Estimated by a model fitted to DFT

estimated HSE06 predicts that the nitrogen–nickel complex (N_i–Ni_Ga) in β-gallia (space group C2/m) (remark: shallow levels aren't counted) has an E_c − ε(0/+) of 2.45 eV.
ML-HSE06 predicts that the copper–tungsten complex (Cu_i–W_Si) in diamond cubic elemental silicon (space group Fd-3m) has a pairing energy for neutral pair from neutral constituents (energy cost of separating the pair) of 0.79 eV.